Machine-learning estimates, not calculations

monoclinic HfO2, extra Cu atom between lattice sites next to an interstitial Na atom | ML-predicted HSE06 (remark: shallow levels aren't counted) | E_C − ε(-1/-2): 0.02 eV
wurtzite GaN, mobile interstitial Cl in charge state +3 | ML-r2SCAN | hopping barrier for long-range diffusion: 1.5 eV
β-Ga2O3, F interstitial adjacent to the H_i defect | surrogate HSE06 | binding energy for E_F pinned at the host's own trapped hole's level: -0.05 eV
rutile GeO2, Zr on Ge's site next to interstitial H | ML-HSE06 | Fermi-level-dependent binding energy at mid-gap: 0.14 eV
4H-SiC (space group P63mc), substitutional sulfur on the carbon sublattice paired with tin in place of one silicon atom | ML-estimated HSE06 (remark: shallow levels aren't counted) | E(+1/0) − E_VBM: 2.59 eV
alpha-quartz SiO2, 1NN complex of the Se-on-O substitution with an interstitial Be atom | ML-predicted HSE06 | pair binding energy for a Fermi level at mid-gap: 0.26 eV
silicon, one Ag atom in place of a host Si atom paired with a single B atom replacing Si at nearest-neighbour distance | ML-HSE06 | binding energy for E_F pinned at mid-gap: 0.27 eV
2H-AlN, 1NN complex of Fe on the Al sublattice with Zr at a site normally held by Al | surrogate HSE06 | binding energy (positive if they attract) (Fe_Al(-1) + Zr_Al(+1) → Fe_Al–Zr_Al(0)): 0.89 eV
monoclinic ZrO2, vacancy on the zirconium site next to an extra, interstitial chromium atom | ML-HSE06 | binding energy with pair and constituents neutral: 7.27 eV
Si2N2O, C_N-V_N pair [0], orthorhombic | ML-r2SCAN | rate-limiting migration barrier: 4.46 eV
θ-Al2O3 (space group C2/m), V_Al defect as a nearest neighbour of an extra Co atom between lattice sites | surrogate HSE06 | pair binding energy (v_Al(-3) + Co_i(+1) → v_Al–Co_i(-2)): 3.08 eV
zinc-blende AlAs (space group F-43m), Ag_Al-Si_As complex | surrogate HSE06 (remark: shallow levels aren't counted) | thermodynamic charge transition level (0/-1) from the valence band: 0.47 eV
β-Si3N4, Ga on N's site next to P on Si's site | ML-estimated HSE06 | reaction energy gain for Ga_N(+1) + P_Si(+1) → Ga_N–P_Si(+2): 0.59 eV
diamond, single Cu interstitial next to a single Cu interstitial | surrogate HSE06 | binding energy (positive if they attract) (Cu_i(0) + Cu_i(0) → Cu_i–Cu_i(0)): 2.03 eV